Estimated by a model fitted to DFT

Task: estimate the estimated r2SCAN+rVV10 result for orthorhombic LaRh (001) on a cubic Cu (110) substrate.
Answer: ideal work of separation 2.71 J/m²

Q: What does estimated r2SCAN+rVV10 give for cubic BaTe (100) on an orthorhombic Ca₂Sn (100) substrate?
A: The ideal work of separation is 0.83 J/m².

Task: estimate the estimated r2SCAN+rVV10 result for hexagonal GaN (101̄0) on an orthorhombic Ge₂ON₂ (010) substrate.
Answer: ideal work of separation 3.42 J/m²

Q: What does estimated r2SCAN+rVV10 give for tetragonal MgSb₂O₆ (100) on a rhombohedral BaNiF₆ (112̄0) substrate?
A: The ideal work of separation is 0.45 J/m².

Q: What does estimated r2SCAN+rVV10 give for Fm-3m LaBi(100) on Im-3m W(110)?
A: The ideal work of separation is 2.29 J/m².

Q: What does estimated r2SCAN+rVV10 give for Cmcm Nb2B3(010) on P63/mmc Cr2AlC(0001)?
A: The ideal work of separation is 4.74 J/m².

Task: estimate the estimated r2SCAN+rVV10 result for cubic La (110) on a cubic YSe (100) substrate.
Answer: ideal work of separation 1.24 J/m²

Task: estimate the estimated r2SCAN+rVV10 result for cubic MgCu₂ (111) on a tetragonal Ta₅Si₃ (110) substrate.
Answer: ideal work of separation 3.61 J/m²